Output of a DFT surrogate for materials that may not exist.

| Compound | Symmetry | Functional | Second-order elastic constant C12 [GPa] |
|---|---|---|---|
| SrGe₂O₅ | P1̄, #2 | ML-DFT-r2SCAN | 82 |